Formula  Space group  Functional  DOS at the Fermi level (SOC included) [per eV per atom]
Ni2TeSe  Amm2  ML-r²SCAN+rVV10  0.625